Estimates from a network trained on simulations for materials that may not exist (not calculations).

crystal  symmetry  system  theory  remark  result
Nb<sub>2</sub>Ir<sub>2</sub>InBi intermetallic  I-42d, tetragonal  -  ML-r2SCAN  -  effective mass of holes 0.60 mₑ
titanium chromium nitride (Ti<sub>2</sub>Cr<sub>2</sub>N<sub>3</sub>)  C2/m, monoclinic  (101) surface  ML-r2SCAN  -  work function 3.41 eV
FeTaSi glass (atomic ratio Fe:Ta:Si = 69:9:22)  -  -  ML-r2SCAN  a learned potential made the glass; the modulus is about 15% above a fully relaxed glass's  elastic modulus 162 GPa
Sc(0001) on LaScO3(010) (orthorhombic perovskite structure)  -  -  ML-r2SCAN+rVV10 with HSE06 band edges  -  barrier height Φ<sub>Bn</sub> 1.55 eV
amorphous GeTeSe (atomic ratio Ge:Te:Se = 37:31:32)  -  -  ML-r2SCAN with HSE06's shift  a learned potential made the glass; this method failed a lab check  estimated Tauc bandgap E<sub>g</sub> 0.76 eV
4M-YSeF  -  chlorine-for-selenium substitution (Cl<sub>Se</sub>), defect formation energy minimized over growth conditions  ML-r2SCAN with HSE06 band edges  further charges may be stable  ΔH<sub>f</sub> (E<sub>F</sub> = E<sub>VBM</sub> + E<sub>g</sub>/2) -0.44 eV
Sc<sub>6</sub>AlSi<sub>3</sub>Ag<sub>5</sub>W<sub>6</sub>  P1, triclinic  -  ML-r2SCAN  -  estimated energy band gap 0.00 eV
In<sub>0.375</sub>Ga<sub>0.625</sub>As<sub>0.4375</sub>P<sub>0.5625</sub>/Mg<sub>0.5</sub>Zn<sub>0.5</sub>Se on a (001) InP substrate  -  -  ML-HSE06+SOC  this method failed a lab check  electron barrier from the first layer into the second layer 0.52 eV
radium iron tungsten oxide (RaFeW<sub>2</sub>O<sub>8</sub>)  P-1, triclinic  -  ML-r2SCAN+U  -  compression modulus 61 GPa
Hf<sub>2</sub>Ni<sub>2</sub>Pd intermetallic  P4/mbm, tetragonal  -  ML-r2SCAN  -  estimated energy band gap 0.00 eV
AlAsS  Cmc2<sub>1</sub>, orthorhombic  -  ML-r2SCAN+rVV10  -  estimated energy band gap 1.10 eV
amorphous Ni64Mo27La9 oxide  -  -  ML-r2SCAN+rVV10  a learned potential made the glass  gravimetric density 5.76 g/cc